Learned estimates of DFT results for possibly hypothetical materials (not first-principles results).

Ba1 S4 Si1 Sr1 in Ama2, (010) facet, from the bulk band edges
functional: ML-HSE06
CBM depth below vacuum: 1.08 eV

Li1 O9 Sr1 V3 in P1̄, (001) facet, from the bulk band edges
functional: ML-r2SCAN
CBM depth below vacuum: 4.36 eV

As4 Ca3 Ni1 O14 in I4̄m2, (112) facet, from the bulk band edges
functional: ML-HSE06
CBM depth below vacuum: 3.46 eV

Ba5 In4 S7 Te4 in Imm2, (010) facet, from the bulk band edges
functional: ML-HSE06
CBM depth below vacuum: 3.69 eV